These calculated values have been blurred a little, so none is exact.

With the approximate PBE0 functional, the trap level Et − Ev (0/−2) for sodium at an interstitial site next to gallium on the silicon site (Naᵢ–Ga_{Si}) in quartz (SiO₂) (P3₂21) (remark: the host may rearrange around Ga_Si–Na_i(-2); Ga_Si–Na_i(-2) may not be converged; some electrons of Ga_Si–Na_i(-2) may be the host's own) works out to 8.20 eV.
With approximate PBE0, the trap level Et − Ev (+2/0) for an oxygen-site vacancy next to germanium on the silicon site (V_{O}–Ge_{Si}) in quartz (SiO₂) (P3₂21) (remark: Ge_Si–v_O(+2) may not be converged) is 2.58 eV.
In the case of Al on Hf's site next to Sn on Hf's site in monoclinic HfO2 (P21/c), the trap level Et − Ev (0/−1) from approximate DFT-r2SCAN is about 0.30 eV.
For the trap level Et − Ev (0/−2) of scandium on the hafnium site next to aluminum on the zirconium site (Sc_{Hf}–Al_{Zr}) in ordered Hf₀.₅Zr₀.₅O₂ (Pc, compositionally ordered alloy) (remark: the host may rearrange around Al_Zr–Sc_Hf(0); Al_Zr–Sc_Hf can rearrange into a lower defect), approximate DFT-r2SCAN yields about 0.63 eV.
The approximate DFT-r2SCAN result for the trap level Et − Ev (−2/−4) of a nitrogen-site vacancy next to boron on the silicon site (V_{N}–B_{Si}) in β-Si₃N₄ (remark: B_Si–v_N(-2) has rearranged away from the named sites; B_Si–v_N(-4) can rearrange into a lower defect; the host may rearrange around B_Si–v_N(-4); B_Si–v_N(-4) may not be converged) is 5.4 eV.
The predicted trap level Et − Ev (+1/0) for nitrogen on the oxygen site next to calcium on the zirconium site (N_{O}–Ca_{Zr}) in monoclinic ZrO₂ (P2₁/c) (remark: the host may rearrange around Ca_Zr–N_O(0)), using approximate PBE0, is 2.72 eV.
This section concerns nitrogen on the oxygen site next to calcium on the aluminum site (N_{O}–Ca_{Al}) in sapphire (Al₂O₃) (remark: the host may rearrange around Ca_Al–N_O(+2)), whose trap level Et − Ev (+2/0) in approximate DFT-HSE06 is 1.94 eV.
For the trap level Et − Ev (+1/0) of sodium on the calcium site (Na_{Ca}) in fluorite CaF₂, approximate DFT-r2SCAN yields -0.41 eV.
Property: trap level Et − Ev (+3/+1); system: S on O's site next to interstitial Li in monoclinic HfO2 (P21/c) (remark: a level of S_O–Li_i may be missing); approximate DFT-r2SCAN value: about 1.10 eV.
Evaluating the trap level Et − Ev (+1/0) for an aluminum-site vacancy next to sulfur on the nitrogen site (V_{Al}–S_{N}) in AlN (remark: S_N–v_Al can rearrange into a lower defect) with approximate PBE0 gives 1.57 eV.
As for silicon on the germanium site next to nitrogen on the oxygen site (Si_{Ge}–N_{O}) in hexagonal GeO₂, the trap level Et − Ev (+1/0) with approximate PBE0 comes out at 2.0 eV.
For interstitial oxygen next to hafnium on the aluminum site (Oᵢ–Hf_{Al}) in α-Al₂O₃ (R3̄c), approximate DFT-HSE06 gives the trap level Et − Ev (+2/+1) as about 0.57 eV.
Here the trap level Et − Ev (0/−2) for hydrogen at an interstitial site next to beryllium on the boron site (Hᵢ–Be_{B}) in cubic BAs (F4̄3m) is given by approximate DFT-HSE06 as 1.7 eV.
